Values estimated by a neural network for possibly hypothetical materials (not calculations):

When F incorporated on the O sublattice (F_O) in Ca2SiO4 [P21/c, monoclinic] (in the growth that favours it most) is calculated with ML-r²SCAN with HSE06 band edges (remark: further charges may be stable), the defect formation energy ΔHD,q (q = -1, EF = EV) is 7.73 eV.